Estimates for ideal, clean interfaces

{"formula": "Ce(001)–rock salt-type BaO(001) interface", "xc": "ML-estimated r2SCAN+rVV10", "remark": "this method failed a lab check: a work of adhesion's change between two substrates", "work of interfacial separation per unit area [J/m²]": 1.2}
{"formula": "CaSb₂O₆(101̄2)/Ca₄Sb₂O(001)", "xc": "ML-estimated r2SCAN+rVV10", "interface separation energy [J/m²]": 1.4}
{"formula": "I4/mmm Ba4As2O(001) on Pca21 HfO2(100)", "xc": "ML-estimated r2SCAN+rVV10", "interface separation energy [J/m²]": 1.1}
{"formula": "Pd₂B(010)/cubic GeTe(100)", "xc": "ML-estimated r2SCAN+rVV10", "remark": "this method failed a lab check: work of separation", "interface separation energy [J/m²]": 1.5}